Machine-learning estimates, not calculations

Im-3m Fe(110) on P-3m1 TiS2(0001) by ML-estimated r2SCAN+rVV10 (remark: this method failed a lab check: work of separation) => work of separation 2.03 J/m²
R-3c AlF3(0001) on P63/mmc MoS2(0001) by ML-estimated r2SCAN+rVV10 => work of separation 0.17 J/m²
Ce(001) bonded to Mg-terminated MgB2(0001) by ML-estimated r2SCAN+rVV10 (remark: this method has passed no lab check, and failed one on pairs that react) => work of separation 1.88 J/m²
CuAu(001) [P4/mmm]/GaSb(100) [F-43m] by ML-estimated r2SCAN+rVV10 (remark: this method failed a lab check: work of separation) => work of separation 2.1 J/m²
PdAs2(100) [Pa-3]/SrZrO3(100) [Pm-3m] by ML-estimated r2SCAN+rVV10 (remark: this method failed a lab check: work of separation) => work of separation 0.93 J/m²
Bi2TeO6(010) [Cmce]/Mg2Si(111) [Fm-3m] by ML-estimated r2SCAN+rVV10 => work of separation 1.84 J/m²
I41md TaAs(103) on Im-3m Nb(110) by ML-estimated r2SCAN+rVV10 => work of separation 3.71 J/m²
P63/mmc Zr(10-11) on Pnnm FeP2(101) by ML-estimated r2SCAN+rVV10 (remark: this method failed a lab check: work of separation) => work of separation 4.66 J/m²